Rough figures, taken from calculations and perturbed at random

monoclinic HfO2, Mg_Hf-Cu_i pair by approximate HSE06 -> -1/-3 charge-state transition energy above the VBM 4.86 eV